cubic Mo3Si(110)/cubic Li2S(110) by ML-r²SCAN+rVV10 with HSE06 band edges (remark: this method failed a lab check) → n-SBH 1.18 eV
Sc4RhCu3 intermetallic in Pmm2 by ML-LDA → bulk modulus B_0 109 GPa